Values estimated by a neural network for known or invented materials:

We ran ML-HSE06 with spin–orbit coupling on the GaAs–SiGe (Ge content 6.25%) heterointerface, (001) orientation, at the in-plane lattice constant of Si (remark: this method failed a lab check) and found that its electron barrier from the first layer into the second is -0.4 eV.
We ran ML-DFT (r2SCAN) on Ca1 Ge1 S4 Te1 Zn2 (P-1, no. 2) and found that its mean lattice thermal conductivity with one isotope of each element at 300 K by the Boltzmann equation in r2SCAN is 1.2 W/(m K).
We ran ML-DFT (r2SCAN) on the (001) surface plane of Ni1 O6 Si1 W1 (P-1, no. 2) and found that its surface energy is 0.8 J/m2.
We ran ML-DFT (r2SCAN) on Al2 Gd1 La1 O6 (P2₁/c, no. 14) and found that its static dielectric constant is 23.
We ran an ML model of a dielectric-dependent hybrid with spin–orbit coupling on the La₀.₅Y₀.₅Al₀.₇₅In₀.₂₅O₃–LaAl₀.₂₅Sc₀.₇₅O₃ heterointerface, (001) orientation, at the in-plane lattice constant of KNbO₃ (remark: this method failed a lab check) and found that its electron barrier from the first layer into the second is -0.2 eV.
When the BaSn₀.₂₅Ti₀.₇₅O₃–BaSnO₃ heterointerface, (001) orientation, at the in-plane lattice constant of Ba₀.₅Sr₀.₅TiO₃ is calculated with an ML model of a dielectric-dependent hybrid with spin–orbit coupling (remark: this method failed a lab check), the hole barrier from the first layer into the second is 0.6 eV.
We ran ML-r²SCAN on a learned potential's paths on vacancy-mediated hydrogen self-diffusion in H₂₀C₁₅N₂O₆ (P-1, no. 2) (ion charge: 3, path: the easiest) and found that its migration barrier is 0.6 eV.
We ran an ML model of a learned potential on amorphous As32Sb24Se16Te28 and found that its density is 5.4 g/cm³.
When the LaScO₃–PbTiO₃ heterointerface, (001) orientation, at the in-plane lattice constant of LaScO₃ is calculated with an ML model of a dielectric-dependent hybrid with spin–orbit coupling (remark: this method failed a lab check), the electron barrier from the first layer into the second is -2.8 eV.
We ran ML-DFT (r2SCAN) on amorphous Ge12Sb17S45Te26 (remark: a learned potential made the glass) and found that its static dielectric constant is 18.
When Zr4CrAg2Ge5Ir (P63/mmc) is calculated with ML-DFT-PBEsol, the resistivity at 300 K is 114 μΩ cm.
When TiO₂(100) (P4₂/mnm)/BeS(110), fit 3 is calculated with ML-r²SCAN+rVV10 with HSE06 band edges, the valence offset (film less substrate) is -1.8 eV.
We ran ML-DFT (r2SCAN) on N1 Ta3 (C222₁, no. 20) and found that its estimated band gap is 0.0 eV.
We ran ML-DFT (r2SCAN) on the dilute limit of Sc doping in fcc Ga and found that its heat of solution from its element is -1.5 eV.
When O8 P2 Zn3 (P2₁/c, no. 14) is calculated with ML-r²SCANh (remark: without LO-TO splitting), the highest zone-center phonon is 1154 cm-1.
When the Na(100)/LaOCl(001) interface is calculated with ML-r²SCAN+rVV10 with HSE06 band edges (remark: this method failed a lab check), the electron barrier is 0.4 eV.
When P63/mmc RhTe(10-11) on F-43m BN(110) is calculated with ML-r²SCAN+rVV10 (remark: this method failed a lab check), the work of separation is 0.6 J/m².
We ran an ML model of the study of adsorption in HSE06+D4 (starting from r²SCAN's structures) on the (100) surface plane of Se1 Sn1 (Pnma, no. 62) and found that its adsorption energy of F by HSE06+D4 is 0.6 eV.
We ran ML-DFT (r2SCAN) on Au4 Hg1 Sc1 Ti2 (R-3m, no. 166) and found that its plasma frequency is 3.5 eV.
We ran ML-r²SCAN+rVV10 with HSE06 band edges on Cd(0001) in contact with polar orthorhombic hafnia-type HfO₂(210) and found that its electron barrier is 2.3 eV.
When the (211) surface plane of Gd3 O3 Rh1 Zr1 (Pm-3m, no. 221) is calculated with ML-DFT (r2SCAN), the work function is 2.7 eV.
We ran ML-DFT (r2SCAN) on amorphous Cr17Fe67B16 (remark: a learned potential made the glass) and found that its formation energy is 0.1 eV/atom.
When the (010) surface plane of Co1 N1 Na1 (Pnma, no. 62) is calculated with ML-RPBE, the adsorption energy of H by RPBE is -0.1 eV.
We ran ML-r²SCAN+rVV10 on non-crystalline Si₀.₉₁La₀.₀₉O₀.₈₃₉N₀.₇₄₄ (remark: a learned potential made the glass) and found that its formation energy is -2.1 eV/atom.
We ran ML-r²SCAN+U on a learned potential's paths on vacancy-mediated sulfur self-diffusion in Hf1 S2 (Pnma, no. 62) (ion charge: -2, path: the easiest) and found that its migration barrier is 1.4 eV.
When the (010) surface plane of Li2 Na1 O3 Tl1 (P2₁/c, no. 14) (from the bulk band edges) is calculated with ML-hybrid DFT (HSE06), the ionization potential is 6.0 eV.
We ran ML-r²SCAN+rVV10 with HSE06 band edges on an antimony substitutional on selenium (Sb(Se)) in Al1 Cu1 Hg2 Se4 (I-4, no. 82) (remark: further charges may be stable) and found that its transition level above valence band (0/-1) is 0.5 eV.
We ran ML-r²SCAN+rVV10 on TiC(100) covered by Ba₂HfS₄(001) (remark: this method failed a lab check) and found that its work of separation is 0.7 J/m².
We ran ML-r²SCAN+rVV10 with HSE06 band edges on 1L-BiOI on a TaC(100) electrode (remark: this method failed a lab check) and found that its electron barrier is -0.6 eV.
When the (1-10) surface plane of V₂Rh₂O₈(OH)₂·H₂O (P-1, no. 2) is calculated with ML-r²SCAN+U+rVV10, the surface energy is 0.8 J/m2.
We ran ML-DFT (r2SCAN) on Cu1 Ge1 Pd1 Sc1 (F-43m, no. 216) and found that its plasma frequency is 4.3 eV.
When Ca₂Nb₂O₇(110)/SrTiO₃(110) is calculated with ML-r²SCAN+rVV10 with HSE06 band edges, the valence offset (film less substrate) is 0.8 eV.